{"compound": "stack of two RuOCl₂ monolayers", "method": "ML-r²SCAN+rVV10", "remark": "this method failed a lab check", "work of separation W_sep [J m⁻²]": 0.270}
{"compound": "Lu₂WO₆(101) (P2/c)/LaMg(110) (Pm3̄m)", "method": "ML-r²SCAN+rVV10", "remark": "this method failed a lab check", "W_sep [J m⁻²]": 2.21}
{"compound": "Pt3Sn on SiGe(110)", "method": "ML-r2SCAN", "areal energy density of the interface [J m⁻²]": -0.92}
{"compound": "InGeSe", "space_group": "R3̄m, No. 166", "system": "Sb(Se) defect, in the growth environment that most promotes this defect", "method": "ML-r²SCAN+rVV10 with HSE06 band edges", "remark": "further charges may be stable", "midgap formation energy [eV]": 0.81}